Surrogate-model predictions

Within ML-estimated DFT-HSE06, Ag on Hf's site next to B on Hf's site in monoclinic HfO2 in P21/c is found to have an E_b for Ag_Hf′′′ + B_Hf′ → (Ag_Hf–B_Hf)′′′′ (positive if bound) of 0.19 eV.
Within surrogate DFT-HSE06, a complex of Al-site Fe and Al-site Be (Fe_Al–Be_Al) in sapphire (Al2O3) is found to have an E_b for neutral pair from neutral constituents (positive if bound) of 0.75 eV.
A complex of a Cr interstitial defect and a C-on-Si antisite (Cr_i–C_Si) in 4H-SiC in P63mc was studied in ML-DFT-HSE06 (remark: shallow levels aren't counted), where its charge-state transition level (+2/+1) referenced to the VBM equals 1.04 eV.